Surrogate-model predictions

Within ML-estimated r²SCAN+rVV10, NiSb(101̄0) (P6₃/mmc)/Ar(110) (Fm3̄m) (remark: this method failed a lab check: work of separation) is found to have an ideal work of separation of 0.12 J m⁻².

RbYS₂(0001) (R3̄m)/Ba₂PCl(011̄2) (R3̄m) was studied in ML-estimated r²SCAN+rVV10, where its ideal work of separation equals 0.93 J m⁻².

Within ML-estimated r²SCAN+rVV10, TaN(101̄0) (P6̄m2)/TiAl(101) (P4/mmm) is found to have an ideal work of separation of 3.08 J m⁻².

Ta₂B(101) (I4/mcm)/In(110) (I4/mmm) was studied in ML-estimated r²SCAN+rVV10, where its ideal work of separation equals 2.8 J m⁻².

NbIr(101) (P4/mmm)/Ti₅Si₄(001) (P4₁2₁2) was studied in ML-estimated r²SCAN+rVV10, where its ideal work of separation equals 4.22 J m⁻².

Within ML-estimated r²SCAN+rVV10, Ni₃Se₂(101̄1) (R32)/LiO(101̄0) (P6₃/mmc) (remark: this method failed a lab check: work of separation) is found to have an ideal work of separation of 0.32 J m⁻².

Within ML-estimated r²SCAN+rVV10, Fd-3m Bi2Ru2O7(111) on P63/mmc BN(0001) (remark: this method failed a lab check: work of separation) is found to have an ideal work of separation of 0.44 J m⁻².

Within ML-estimated r²SCAN+rVV10, LaCuO₂(011̄2) (R3̄m)/Na₃OCl(100) (Pm3̄m) is found to have an ideal work of separation of 0.83 J m⁻².